At the ML-hybrid DFT (HSE06) level, GaNaO<sub>5</sub>Te in C2/c shows a refractive index of 1.78. At the ML-r2SCAN+rVV10 level, KMnPo2 in C2/m shows a cohesive energy with spin-orbit coupling of 2.50 eV/atom. According to ML-DFT (r2SCAN), AlCaF<sub>6</sub>Na in P-31c (at 300 K) has a lattice thermal diffusivity of 1.02 mm²/s. According to ML-r2SCAN+rVV10 shifted to the HSE06 gap, C24H30CdN4O10Se2 in C2 has a direct absorption at 589 nm of 0.0 per μm. According to ML-DFT (r2SCAN), CoFeHf<sub>2</sub>In<sub>2</sub>Rh<sub>2</sub> in P-4m2 has a predicted band gap with spin-orbit coupling of 0.00 eV. According to ML-DFT (r2SCAN), TaRh2Ir8 in C2/m has an absorption of a small sphere in water (700 to 1350 nm) of 2.03 μm²/μm³. At the ML-DFT (r2SCAN) level, KNdO<sub>12</sub>P<sub>4</sub> in C2/c (remark: 4f levels left out) shows a predicted least direct gap slope with log volume of -3.77 eV. At the ML-DFT (r2SCAN) level, NiZn3O4 in Pmn21 shows a density of 5.82 g/cm³. According to ML-r2SCAN shifted to the HSE06 gap, MgCeF6 in C2/m has a direct absorption at 589 nm of 0.0 per μm. At the ML-DFT (r2SCAN) level, Ca4Au3Zn in Pmm2 shows a width of hyperbolic range of 0.000 eV. According to ML-hybrid DFT (HSE06), Fe<sub>Mg</sub> in Mg<sub>2</sub>O<sub>4</sub>Sn in Pnma (remark: further charges may be stable) has a transition level below conduction band (0/-1) of 0.01 eV. At the ML-r2SCAN+U level, Ca6MnSc(BO3)6 in P-1 (at 300 K) shows a lattice thermal diffusivity of 1.16 mm²/s.